According to ML-DFT-r2SCAN, CuScSeS [P321] (at 300 K) has an isotopically pure lattice thermal conductivity of 2.38 W/(m K).